# A fitted model's guesses for known or invented materials (not first-principles results)

monolayer BiOCl on TiSe2 was studied in ML-r2SCAN+rVV10 with HSE06 band edges (remark: this method failed a lab check), where its electron Schottky barrier equals 0.79 eV.

Within ML-r2SCAN+rVV10 with HSE06 band edges, WSi2N4 monolayer on a Mg(0001) electrode (remark: this method failed a lab check) is found to have an electron Schottky barrier of 0.71 eV.

Within ML-r2SCAN+rVV10 with HSE06 band edges, SnSe monolayer on a Pb(100) electrode (remark: this method failed a lab check) is found to have an electron Schottky barrier of 0.65 eV.

Within ML-r2SCAN+rVV10 with HSE06 band edges, α-In2Se3 monolayer (tetrahedral In down) on a Td-MoTe2 electrode (remark: this method failed a lab check) is found to have an electron Schottky barrier of 0.81 eV.

monolayer phosphorene on Rh(111) was studied in ML-r2SCAN+rVV10 with HSE06 band edges (remark: this method failed a lab check), where its electron Schottky barrier equals 0.48 eV.

SnS monolayer on a Ti(10-11) electrode was studied in ML-r2SCAN+rVV10 with HSE06 band edges (remark: this method failed a lab check), where its electron Schottky barrier equals 0.85 eV.

Within ML-r2SCAN+rVV10 with HSE06 band edges, ZrS2 monolayer on a Mo(100) electrode (remark: this method failed a lab check) is found to have an electron Schottky barrier of 0.57 eV.

ZrSe3 monolayer on a NbSe2 electrode was studied in ML-r2SCAN+rVV10 with HSE06 band edges (remark: this method failed a lab check), where its electron Schottky barrier equals 0.98 eV.

monolayer MoSi2N4 on Rh(111) was studied in ML-r2SCAN+rVV10 with HSE06 band edges (remark: this method failed a lab check), where its electron Schottky barrier equals 0.72 eV.

Within ML-r2SCAN+rVV10 with HSE06 band edges, GaSe monolayer on a TiN(110) electrode (remark: this method failed a lab check) is found to have an electron Schottky barrier of 0.90 eV.

Within ML-r2SCAN+rVV10 with HSE06 band edges, PdSe2 monolayer on an Ag(110) electrode (remark: this method failed a lab check) is found to have an electron Schottky barrier of 0.69 eV.

Within ML-r2SCAN+rVV10 with HSE06 band edges, monolayer SnSe2 on VN(100) (remark: this method failed a lab check) is found to have an electron Schottky barrier of 0.04 eV.

monolayer SnO on Pd(100) was studied in ML-r2SCAN+rVV10 with HSE06 band edges (remark: this method failed a lab check), where its electron Schottky barrier equals 2.08 eV.

Within ML-r2SCAN+rVV10 with HSE06 band edges, PtSe2 monolayer on an In(001) electrode (remark: this method failed a lab check) is found to have an electron Schottky barrier of 0.69 eV.

monolayer MoSe2 on Ti2CCl2 was studied in ML-r2SCAN+rVV10 with HSE06 band edges (remark: this method failed a lab check), where its electron Schottky barrier equals 0.92 eV.

SnS2 monolayer on a Fe(110) electrode was studied in ML-r2SCAN+rVV10 with HSE06 band edges (remark: this method failed a lab check), where its electron Schottky barrier equals 0.78 eV.

α-In2Se3 monolayer (octahedral In down) on a TiC(100) electrode was studied in ML-r2SCAN+rVV10 with HSE06 band edges (remark: this method failed a lab check), where its electron Schottky barrier equals -0.37 eV.

Within ML-r2SCAN+rVV10 with HSE06 band edges, PtS2 monolayer on a Ru(10-10) electrode (remark: this method failed a lab check) is found to have an electron Schottky barrier of 1.60 eV.

Within ML-r2SCAN+rVV10 with HSE06 band edges, WSi2N4 monolayer on a Pt3Sn(111) electrode (remark: this method failed a lab check) is found to have an electron Schottky barrier of 1.56 eV.

phosphorene monolayer on a Co(10-10) electrode was studied in ML-r2SCAN+rVV10 with HSE06 band edges (remark: this method failed a lab check), where its electron Schottky barrier equals 0.61 eV.

GaTe monolayer on a Ti(0001) electrode was studied in ML-r2SCAN+rVV10 with HSE06 band edges (remark: this method failed a lab check), where its electron Schottky barrier equals 0.67 eV.

Within ML-r2SCAN+rVV10 with HSE06 band edges, MoSi2N4 monolayer on an Al(111) electrode (remark: this method failed a lab check) is found to have an electron Schottky barrier of 0.24 eV.

Within ML-r2SCAN+rVV10 with HSE06 band edges, WSe2 monolayer on a Ni(100) electrode (remark: this method failed a lab check) is found to have an electron Schottky barrier of 0.84 eV.

HfSe2 monolayer on a Mo(110) electrode was studied in ML-r2SCAN+rVV10 with HSE06 band edges (remark: this method failed a lab check), where its electron Schottky barrier equals 0.22 eV.